Estimates, from a fitted model

# ML-estimated average atomic volume [Å³]
EuMgAl4O8, 12.49
C6H8IN3, 11.84
V4Cu9Br2O18, 12.89
CeCuO3, 12.28
Sb0.97Rh0.03AsF8, 15.74
YCu4, 15.17
As3H12Rh2N3O12, 9.86
Li0.7Na0.3Si, 19.41
Cs3H7Ru, 20.0
CuAlSnSe4, 24.6
SrC2H13N3, 9.18
LuMoO4Cl0.75Br0.25, 16.85
CsRuF4, 17.30
AlInAs2, 25.0
SrTi(SbO4)2, 13.83
Cd3In (P63/mmc, hexagonal), 22.3
YSe3, 24.4
Ca2In2Se5, 27.7
NdNi4Sb2, 16.48
Sc5GeSi3 (P63/mcm, hexagonal), 18.86
Ho5V2O12, 12.78
Pnma Na2ZrO3, 12.87
LiI0.99Cl0.01O4, 11.93
Sc6SiS5 (C2/m, monoclinic), 18.04